Output of a DFT surrogate for materials that may not exist (not first-principles results).

Ba3Al3Te8Pd2Rh5 (C2, monoclinic) | ML-DFT-r2SCAN | interband ε2 (5 eV) 7.29
ScAlPd14 (P4/mmm) | ML-DFT-r2SCAN | interband ε2 (5 eV) 5.94